## a-Ta–Si–Mg–O–N (21.9 at.% Ta, 8.3 at.% Si, 5.7 at.% Mg, 38.5 at.% O and 25.7 at.% N)
ML-r2SCAN results
remark: a learned potential made the glass
formation energy per atom: -2.10 eV/atom

## Cs$_{5}$SiBiAs$_{2}$ (Pnma, no. 62)
ML-HSE06 results
predicted E$_{gap}$: 1.17 eV